Machine-learning estimates for possibly hypothetical materials (not calculations).

We ran ML-r2SCAN+U on K2Ni3FeSc2O8 in C2 and found that its shear elastic modulus is 65 GPa. When Cl3 K1 P2 Sr4 in R3̄m, rhombohedral is calculated with ML-r2SCAN, the shear elastic modulus is 19.0 GPa.